# Estimates from a network trained on simulations for real and hypothetical materials

[an ML model of a dielectric-dependent hybrid + SOC] junction between BaSnO₃ and Sr₀.₅Pb₀.₅Sn₀.₅Ti₀.₅O₃ (substrate: Sr₀.₅Pb₀.₅HfO₃(001)) (remark: this method failed a lab check): valence band offset ΔE_v (positive if lower in Sr₀.₅Pb₀.₅Sn₀.₅Ti₀.₅O₃) = -1.21 eV
[an ML model of a dielectric-dependent hybrid + SOC] NaTaO3/Ba0.5Pb0.5Sn0.25Ti0.75O3 on KTaO3(001) (remark: this method failed a lab check): valence band offset ΔE_v (positive if lower in Ba₀.₅Pb₀.₅Sn₀.₂₅Ti₀.₇₅O₃) = -0.72 eV
[an ML model of a dielectric-dependent hybrid + SOC] junction between β-Al₀.₇₅In₀.₅Ga₀.₇₅O₃ and β-Al₀.₅Ga₁.₅O₃ (substrate: β-Al₀.₇₅Ga₁.₂₅O₃(010)) (remark: this method failed a lab check): valence band offset ΔE_v (positive if lower in β-Al₀.₅Ga₁.₅O₃) = 0.04 eV
[an ML model of a dielectric-dependent hybrid + SOC] junction between β-Al₁.₂₅Ga₀.₇₅O₃ and β-Al₁.₅Ga₀.₅O₃ (substrate: β-AlIn₀.₂₅Ga₀.₇₅O₃(001)) (remark: this method failed a lab check): valence band offset ΔE_v (positive if lower in β-Al₁.₅Ga₀.₅O₃) = 0.09 eV
[an ML model of a dielectric-dependent hybrid + SOC] NaSbO3/Sr0.5Pb0.5HfO3 on SrZr0.75Sn0.25O3(001) (remark: this method failed a lab check): valence band offset ΔE_v (positive if lower in Sr₀.₅Pb₀.₅HfO₃) = -1.20 eV
[an ML model of a dielectric-dependent hybrid + SOC] junction between K₀.₅Ag₀.₅Ta₀.₇₅Nb₀.₂₅O₃ and SrZr₀.₂₅Hf₀.₇₅O₃ (substrate: LaSc₀.₇₅In₀.₂₅O₃(001)) (remark: this method failed a lab check): valence band offset ΔE_v (positive if lower in SrZr₀.₂₅Hf₀.₇₅O₃) = 0.70 eV
[an ML model of a dielectric-dependent hybrid + SOC] Y0.5Bi0.5ScO3/K0.5Na0.5SbO3 on SrTiO3(001) (remark: this method failed a lab check): valence band offset ΔE_v (positive if lower in K₀.₅Na₀.₅SbO₃) = 1.67 eV
[an ML model of a dielectric-dependent hybrid + SOC] junction between PbZrO₃ and BaGeO₃ (substrate: PbZrO₃(001)) (remark: this method failed a lab check): valence band offset ΔE_v (positive if lower in BaGeO₃) = 0.60 eV
[an ML model of a dielectric-dependent hybrid + SOC] junction between SrSnO₃ and NaSbO₃ (substrate: AgTaO₃(001)) (remark: this method failed a lab check): valence band offset ΔE_v (positive if lower in NaSbO₃) = 0.09 eV
[an ML model of a dielectric-dependent hybrid + SOC] junction between BaTiO₃ and LaAlO₃ (substrate: BiAl₀.₂₅Sc₀.₇₅O₃(001)) (remark: this method failed a lab check): valence band offset ΔE_v (positive if lower in LaAlO₃) = 0.16 eV
[an ML model of a dielectric-dependent hybrid + SOC] junction between SrHfO₃ and PbHfO₃ (substrate: NaTa₀.₅Sb₀.₅O₃(001)) (remark: this method failed a lab check): valence band offset ΔE_v (positive if lower in PbHfO₃) = -1.18 eV
[an ML model of a dielectric-dependent hybrid + SOC] AgNbO3/Ba0.5Sr0.5HfO3 on AgNbO3(001) (remark: this method failed a lab check): valence band offset ΔE_v (positive if lower in Ba₀.₅Sr₀.₅HfO₃) = 1.12 eV
[an ML model of a dielectric-dependent hybrid + SOC] junction between β-Al₀.₇₅In₀.₅Ga₀.₇₅O₃ and β-Al₀.₅Ga₁.₅O₃ (substrate: β-Al₀.₅Ga₁.₅O₃(010)) (remark: this method failed a lab check): valence band offset ΔE_v (positive if lower in β-Al₀.₅Ga₁.₅O₃) = 0.02 eV
[an ML model of a dielectric-dependent hybrid + SOC] LaScO3/KNb0.5Sb0.5O3 on LaInO3(001) (remark: this method failed a lab check): valence band offset ΔE_v (positive if lower in KNb₀.₅Sb₀.₅O₃) = 0.07 eV
[an ML model of a dielectric-dependent hybrid + SOC] NaTaO3/BiAl0.5Lu0.5O3 on SrZr0.75Ge0.25O3(001) (remark: this method failed a lab check): valence band offset ΔE_v (positive if lower in BiAl₀.₅Lu₀.₅O₃) = -0.53 eV
[an ML model of a dielectric-dependent hybrid + SOC] junction between β-In₀.₅Ga₁.₅O₃ and β-Al₀.₇₅In₀.₂₅GaO₃ (substrate: β-AlIn₀.₅Ga₀.₅O₃(2̄01)) (remark: this method failed a lab check): valence band offset ΔE_v (positive if lower in β-Al₀.₇₅In₀.₂₅GaO₃) = 0.23 eV
[an ML model of a dielectric-dependent hybrid + SOC] junction between SrHf₀.₇₅Ti₀.₂₅O₃ and KNbO₃ (substrate: SrSnO₃(001)) (remark: this method failed a lab check): valence band offset ΔE_v (positive if lower in KNbO₃) = -0.44 eV
[an ML model of a dielectric-dependent hybrid + SOC] junction between Ba₀.₅Pb₀.₅ZrO₃ and Ba₀.₅Sr₀.₅TiO₃ (substrate: NdScO₃(001)) (remark: this method failed a lab check): valence band offset ΔE_v (positive if lower in Ba₀.₅Sr₀.₅TiO₃) = 0.32 eV
[an ML model of a dielectric-dependent hybrid + SOC] junction between NaTa₀.₅Sb₀.₅O₃ and BaTiO₃ (substrate: Ba₀.₅Pb₀.₅TiO₃(001)) (remark: this method failed a lab check): valence band offset ΔE_v (positive if lower in BaTiO₃) = -0.79 eV
[an ML model of a dielectric-dependent hybrid + SOC] β-AlIn0.25Ga0.75O3/β-AlGaO3 on β-Al0.5Ga1.5O3(−201) (remark: this method failed a lab check): valence band offset ΔE_v (positive if lower in β-AlGaO₃) = 0.20 eV
[an ML model of a dielectric-dependent hybrid + SOC] BaSnO3/Ba0.5Sr0.5HfO3 on PbSnO3(001) (remark: this method failed a lab check): valence band offset ΔE_v (positive if lower in Ba₀.₅Sr₀.₅HfO₃) = -0.13 eV
[an ML model of a dielectric-dependent hybrid + SOC] β-Al0.75In0.5Ga0.75O3/β-Al0.75In0.25GaO3 on β-Al2O3(010) (remark: this method failed a lab check): valence band offset ΔE_v (positive if lower in β-Al₀.₇₅In₀.₂₅GaO₃) = 0.08 eV
[an ML model of a dielectric-dependent hybrid + SOC] junction between β-In₀.₂₅Ga₁.₇₅O₃ and β-Al₀.₇₅Ga₁.₂₅O₃ (substrate: β-AlIn₀.₂₅Ga₀.₇₅O₃(010)) (remark: this method failed a lab check): valence band offset ΔE_v (positive if lower in β-Al₀.₇₅Ga₁.₂₅O₃) = -0.05 eV
[an ML model of a dielectric-dependent hybrid + SOC] junction between NaTaO₃ and YScO₃ (substrate: BaSn₀.₂₅Ti₀.₇₅O₃(001)) (remark: this method failed a lab check): valence band offset ΔE_v (positive if lower in YScO₃) = -0.06 eV